Sc2CSnN4 (P2/m) was studied in ML-HSE, where its estimated min. direct gap (incl. SOC) equals 1.93 eV.

Within ML-r2SCAN+rVV10 shifted to the HSE06 gap, Cs₂NpCl₆ (P4₂/mnm) is found to have a birefringence at 589 nm of 0.0113.

Within ML-r2SCAN+U, Co2Pd(P2O7)2 (P21/c) is found to have a ΔE to next CB (same spin) of 0.01 eV.

Within ML-r2SCAN with spin–orbit coupling, K₄ThW₄O₁₆ (I4₁/a) is found to have a SOC-induced valence-band spin splitting of 0.00 meV.

Hg3Mn2Te5 (I-4m2) was studied in ML-r2SCAN+rVV10, where its mass density equals 6.74 g/cm^3.

Within ML-r2SCAN+rVV10, P63/mmc GaSe(0001) on F-43m AlP(110), fit 3 is found to have an interfacial dipole shift of -0.08 eV.

Ba₃Ga₄Ni₂Ge₂O₁₅ (P1̄) was studied in ML-r²SCAN, where its phonon contribution to the Helmholtz free energy (T = 50 K) equals 64.5 meV atom⁻¹.

BiSb₂Te₃ (P3̄m1) was studied in ML-r²SCAN, where its atomisation energy per atom equals 2.53 eV per atom.

Within ML-r²SCAN, Y₃Zn₉Sn₂ (Immm) is found to have a 650 nm reflectance of 59.2 %.

Mg₂HgCdS₄ (Cc) was studied in ML-r2SCAN shifted to the HSE06 gap, where its direct optical absorption onset E_onset at 1 μm⁻¹ equals 2.67 eV.

Within ML-r²SCAN, Dy₂CuZr₄O₁₂ (P1̄) is found to have a longitudinal elastic wave velocity (vl) of 6.16 km/s.

Within ML-r2SCAN+rVV10 and r2SCAN, Li₃OI (P6₃/mmc) is found to have a hole Fröhlich parameter αh of 3.7.

LaY (R3̄m) was studied in ML-r²SCAN, where its ε2^inter(1.25 eV) equals 37.5.

Within ML-r²SCAN, Ba₃PdSi₃ (Cmcm) is found to have an unscreened free-electron (Drude) plasma energy of 2.05 eV.

Bi₆Zn₂Ti (Immm) was studied in ML-r²SCAN, where its plasma frequency along the direction where it is highest equals 4.07 eV.

Within ML-r²SCAN, AcYInB₃Pt₃ (P6̄2m) is found to have a total magnetic moment per atom of 0.000 μ_B/atom.